Ag3ZnO4 (I-42m), (111) surface | ML-r2SCAN+rVV10 | surface formation energy: 0.92 J m-2
CrMnScTe4 (Imma) | ML-r2SCAN+rVV10 | elastic shear modulus: 19.2 GPa
β-Al0.25In0.25Ga1.5O3/β-(AlxGa1−x)2O3 (x = 0.25), (010) orientation, at the in-plane lattice constant of β-Al0.5In0.25Ga1.25O3 | an ML model of a dielectric-dependent hybrid with spin–orbit coupling (remark: this method failed a lab check) | VBO (β-Al0.25In0.25Ga1.5O3 − β-Al0.5Ga1.5O3): -0.07 eV
In0.0625Ga0.9375As0.625P0.375/Al0.625Ga0.375As0.4375Sb0.5625, (001) orientation, at the in-plane lattice constant of GaAs | ML-HSE06 with spin–orbit coupling (remark: this method failed a lab check) | CBO (Al0.625Ga0.375As0.4375Sb0.5625 − In0.0625Ga0.9375As0.625P0.375): 0.05 eV
largely disordered AlCd/amorphous Al2O3 interface | ML-r2SCAN (remark: a learned potential made the glass) | work of separation W_sep without relaxation: 1.48 J m-2
K2Se(110) covered by Li(111) | ML-r2SCAN+rVV10 (remark: this method failed a lab check) | work of separation per unit area: 0.48 J m-2
AlSb(110) covered by TaPd3 | ML-r2SCAN with HSE06 band edges (remark: this method failed a lab check) | n-SBH: 0.96 eV
CaMn2As2 (P-3m1) | ML-r2SCAN and PBEsol+U | ε_inf: 10.8
SrZn2AsP3 (P-3m1), interstitial Zn | ML-HSE06 (remark: further charges may be stable) | (1+/0) defect level above the top of the valence band: 0.49 eV
yttrium oxyborate (Y3BO6) (Cmc2_1), vacancy on the Y sublattice | ML-r2SCAN with HSE06 band edges (remark: further charges may be stable) | (0/1-) defect level above the top of the valence band: 1.40 eV
yttrium hydride oxide (YHO) (R-3m), (0001) surface plane | ML-r2SCAN | surface formation energy: 0.48 J m-2
Cd3Fr3Sb9Sr2 (100) surface (Cmm2) | ML-r2SCAN+rVV10 | surface formation energy: 0.41 J m-2